Estimates, from a fitted model

# ML-estimated formation energy [eV/at.]
Li2SbPO6: -2.28
Lu$_{3}$AgI$_{9}$Cl: -1.41
LaHoS$_{3}$: -2.40
BaV$_{2}$Se$_{6}$: -1.02
Hf2Ni3: -0.50
RbIF2: -1.95
Li$_{2}$Ti$_{3}$O$_{7}$ (lithium trititanate) (No. 11): -3.10
NaTmTe$_{2}$: -1.46